Values estimated by a neural network for materials that may not exist (not first-principles results)

* SiO2-SrO glass (molar ratio 68:32): ML-r²SCAN with HSE06's shift (remark: a learned potential made the glass; this method failed a lab check) predicted Tauc optical gap 6.3 eV
* CI [No. 12], (100) face: ML-r²SCAN+rVV10 ionisation energy 5.5 eV